Surrogate-model predictions

When a film of Ni3C(01-12) on Cu2ZnGeSe4(101) is calculated with ML-predicted r²SCAN+rVV10 (remark: this method failed a lab check: work of separation), the W_sep is 2.43 J m-2. We ran ML-predicted r²SCAN+rVV10 on R-3m KErS2(0001) on Amm2 BaTiO3(100) and found that its W_sep is 0.59 J m-2.